Estimates, from a fitted model

Columns: ML-estimated melting point T_m [kelvins]; ML-estimated average atomic volume [Å³]
Zn$_5$Cd$_2$F$_{14}$ = 1176 12.13
In2SnHgTeS4 = 987 26.6
BaSbCl$_5$ = 693 29.9
EuAg$_2$SnS$_4$ = 1187 23.4
Sr₃NdH₃Se₂S₄ = 1107 22.8
MnGd$_3$Ga$_5$O$_{13}$ = 1845 12.02
La$_4$Pr$_2$As$_7$ = 1966 26.8
CaFe2 = 1293 17.24
FI = 352 25.2
Ca$_3$WS$_6$ = 1463 23.8
Na$_3$VO$_4$ = 1215 13.60
OsF$_4$ = 590 13.26
MgMn = 1210 17.45
Cl$_{17}$Cs$_3$Sr$_3$Zr$_2$ = 998 31.7
CeB2 = 2476 12.76
CeZn$_2$Sb$_2$ = 1263 25.7